Output of a DFT surrogate:

* zinc arsenate in P2_1/c: ML-r2SCAN meta-GGA CBM effective mass 0.36 m_0
* K2O2 in Immm: ML-r²SCAN+rVV10 CBM effective mass 0.79 m_0
* Fr3MnBr5 in I4/mcm: ML-r²SCAN+U CBM effective mass 1.70 m_0
* Be3(VO4)2 in C2/c: ML-r2SCAN meta-GGA CBM effective mass 7.3 m_0
* BaTi3B2RuO12 in Pnma: ML-r2SCAN meta-GGA CBM effective mass 7.8 m_0
* K2GaCl5·H2O in Pnma: ML-r²SCAN+U CBM effective mass 0.52 m_0
* Sm2MnScO6 in Fd-3m: ML-r2SCAN meta-GGA CBM effective mass 2.01 m_0
* CaInGaSe4 in Cmcm: ML-r2SCAN meta-GGA CBM effective mass 0.213 m_0
* LiCu3AlSbO6 in C2/c: ML-r2SCAN meta-GGA CBM effective mass 0.66 m_0
* Sr3Sb4H3Cl17F12 in P2/c: ML-r2SCAN meta-GGA CBM effective mass 1.92 m_0
* gadolinium oxytelluride in I4/mmm: ML-r2SCAN meta-GGA CBM effective mass 3.3 m_0
* Cs2NpSn3O12 in P-3: ML-r2SCAN meta-GGA CBM effective mass 9.5 m_0
* Ba5K2F12 in C2/m: ML-r2SCAN meta-GGA CBM effective mass 0.60 m_0
* La3WSi6O18 in P-1: ML-r2SCAN meta-GGA CBM effective mass 8.1 m_0
* Sr2CoAlO5 in Cmc2_1: ML-r²SCAN+U CBM effective mass 15.2 m_0
* MgGa2SiAs4 in P2221: ML-r²SCAN+rVV10 CBM effective mass 0.135 m_0